Estimated by a model fitted to DFT

Calculations on TmTl(100) on a NdOCl(001) substrate with ML-r2SCAN+rVV10 (remark: this method failed a lab check: work of separation) yield a W$_{sep}$ of 1 J m⁻².
With ML-r2SCAN+rVV10, we obtain for Mg(0001) on an IrSb$_{3}$(110) substrate (remark: this method failed a lab check: work of separation) a W$_{sep}$ of 1.69 J m⁻².
Calculations on PbClF(001) on a LiC(011) substrate with ML-r2SCAN+rVV10 yield a W$_{sep}$ of 0.26 J m⁻².
Calculations on VH$_{2}$(111) on a BaI$_{2}$(001) substrate with ML-r2SCAN+rVV10 (remark: this method failed a lab check: work of separation) yield a W$_{sep}$ of 0.37 J m⁻².
With ML-r2SCAN+rVV10, we obtain for the LiF(001)–Sr(111) interface (remark: this method failed a lab check: a work of adhesion's change between two substrates) a W$_{sep}$ of 0.24 J m⁻².
With ML-r2SCAN+rVV10, we obtain for the Ca-terminated CaSnO$_{3}$(010)–TiN(001) interface (remark: this method failed a lab check: a work of adhesion's change between two substrates) a W$_{sep}$ of 1.39 J m⁻².
With ML-r2SCAN+rVV10, we obtain for W$_{2}$C(010) on a Li$_{3}$Sb(111) substrate (remark: this method failed a lab check: work of separation) a W$_{sep}$ of 2.08 J m⁻².
With ML-r2SCAN+rVV10, we obtain for BeO(10-10) on a ZnSnP$_{2}$(101) substrate a W$_{sep}$ of 0.41 J m⁻².